Estimates, from a fitted model

Actually the ML-estimated thermal conductivity of Ag2Al2Te3Se is 0.68 W/(m K).

Actually the ML-estimated shear modulus of Zn2SnSiAs4 is 32 GPa.

Actually the ML-estimated fundamental gap of BaSiSnO5 is 4.09 electron volts.

Actually the ML-estimated Young's modulus E of BaAl2H14O2 is 80 GPa.

Actually the ML-estimated modulus of compression of Co7C3 is 190 GPa.

Actually the ML-estimated fundamental gap of Ba2ErNbO6 is 3.87 electron volts.

Actually the ML-estimated fundamental gap of K0.94Na0.06Li2As is 1.59 electron volts.

Actually the ML-estimated electrical resistivity ρ of C12Cu is 122 μΩ cm.

Actually the ML-estimated shear wave velocity of AlSnTe3 is 1.6 km/s.

Actually the ML-estimated highest Raman-active frequency of Ho3NiMo6H3S25 is 1100 cm⁻¹.

Actually the ML-estimated Young's modulus E of Fe2Zn3 is 130 GPa.

Actually the ML-estimated fundamental gap of CuTeCF is 1.75 electron volts.